## ordered Ba0.5Sr0.5O2 (space group Cmmm, orthorhombic)
ML-HSE06 results
predicted band gap: 4.11 eV

## LiHg2AlTe4 (space group Pmn21, orthorhombic)
ML-HSE06 results
predicted band gap: 1.58 eV

## CsK(OH)2 (space group I4/mcm, tetragonal)
ML-HSE06 results
predicted band gap: 5.43 eV

## C2H6Zn (space group P21/c, monoclinic)
ML-HSE06 results
predicted band gap: 5.72 eV

## Ag2TiTeO6 (space group R3, rhombohedral)
ML-DD-RSH-CAM with spin-orbit coupling results
predicted band gap: 3.46 eV

## Ag2Ga2GeO6 (space group C2/m, monoclinic)
ML-HSE06 results
predicted band gap: 2.53 eV

## MgB3N3Se (space group P-1)
ML-HSE06 results
predicted band gap: 3.62 eV

## Hg2NbN3 (space group Cmc21)
ML-HSE06 results
predicted band gap: 1.26 eV

## TiNb3S6 (space group P63/mcm, hexagonal)
ML-HSE06 results
predicted band gap: 0.00 eV

## KScCr2O8 (space group P-6, hexagonal)
ML-HSE06 results
predicted band gap: 3.70 eV

## Na3Nb2O4 (space group P-3m1, trigonal)
ML-HSE06 results
predicted band gap: 0.00 eV

## Cs3Li3Hf2UCl18 (space group I-42m, tetragonal)
ML-HSE06 results
predicted band gap: 3.10 eV

## Sc2VCd2CoTe9 (space group R3, rhombohedral)
ML-HSE06 results
predicted band gap: 0.10 eV

## Sr6Si6Ru6C2N (space group Cmme)
ML-HSE06 results
predicted band gap: 0.00 eV

## BeAl2GeO6 (space group P21/c)
ML-HSE06 results
predicted band gap: 6.21 eV

## Ag2ZrCl6 (space group P42/mnm, tetragonal)
ML-HSE06 results
predicted band gap: 3.37 eV

## BiLiF8 (space group C2/m, monoclinic)
ML-HSE06+D3 results
predicted band gap: 3.97 eV

## Sr6InFe7O18 (space group Aem2)
ML-DD-r2SCANH results
predicted band gap: 3.19 eV

## Li6C3Br2 (space group P21/c, monoclinic)
ML-HSE06 results
predicted band gap: 3.14 eV

## PdAlSb (space group F-43m)
ML-HSE06 results
predicted band gap: 0.00 eV

## Cs2Ra2SrO4 (space group C2/m, monoclinic)
ML-HSE06 results
predicted band gap: 2.24 eV

## BaGeS2 (space group I-42d, tetragonal)
ML-QSGW results
predicted band gap: 2.98 eV

## ordered In0.875Al0.125As (space group F-43m, cubic)
ML-HSE06 results
predicted band gap: 0.68 eV

## ZrMgTe3 (space group Cmcm, orthorhombic)
ML-HSE06 results
predicted band gap: 0.00 eV